Neural-network predictions for real and hypothetical materials

BPOSe3 (Pbam, No. 55) was studied in ML-DFT-r2SCAN, where its density of states effective mass for electrons equals 1.3 m_0.

Within ML-DFT-r2SCAN, K2HgB9S9 (P-1, No. 2) is found to have a density of states effective mass for electrons of 2.1 m_0.